Estimates for ideal, clean interfaces

formula; theory; remark; W_sep [J/m²]
P6₃/mmc InGaO₃(0001)/P2₁/c Ag₂SiS₃(101̄); ML-r²SCAN+rVV10; -; 0.6
P4/mmm PdHg(101)/R3̄m yttrium oxyfluoride (0001); ML-r²SCAN+rVV10; this method failed a lab check: work of separation; 0.4